Estimates for ideal, clean interfaces

antiperovskite Ti₃InN(100)/tetragonal BaNb₄O₆(100) interface / surrogate r²SCAN+rVV10 / W_sep: 4.7 J m-2
monoclinic Ni₃Sn₄(100)/hexagonal cobalt(101̄1) interface / surrogate r²SCAN+rVV10 / W_sep: 3.1 J m-2
B20 PdGa(100)/rhombohedral NaRhO₂(101̄4) interface / surrogate r²SCAN+rVV10 (remark: this method failed a lab check: work of separation) / W_sep: 1.5 J m-2
fcc silver(110)/cubic LaPb₃(100) interface / surrogate r²SCAN+rVV10 / W_sep: 1.6 J m-2